# Surrogate-model predictions for known or invented materials

Compound; Space group; Case; Theory; Remark; Result
monoclinic Sc6Sb5Te; C2/m; (131) surface plane; ML-DFT-r2SCAN; -; surface energy 0.6 J/m2
Si0.125Ge0.875/Ge0.9375Sn0.0625 on GaAs(001); -; -; ML-HSE06 + SOC; this method failed a lab check; hole barrier from the first layer into the second -0.2 eV
a-Al22.6Ti8.5Si5.9O62.9; -; -; ML-r2SCAN with HSE06's shift; "a learned potential made the glass; this method failed a lab check"; predicted Tauc gap 4.4 eV
orthorhombic TbYAuSi3; Fmmm; -; ML-DFT-r2SCAN; -; bulk modulus 107 GPa
hexagonal Si3N4(10-10) covered by PbF4(001), fit 2; -; -; ML-r2SCAN+rVV10 with HSE06 band edges; -; valence offset (film less substrate) -2.3 eV
cubic Zr3W2; F-43m; -; ML-DFT-r2SCAN; -; energy of formation 0.1 eV/atom
orthorhombic Zr4SnC2; Cmcm; -; ML-DFT-r2SCAN; -; plasma frequency 3.3 eV
tetragonal CsSbTe; P4/nmm; -; ML-r2SCAN+rVV10; -; plasma frequency 3.4 eV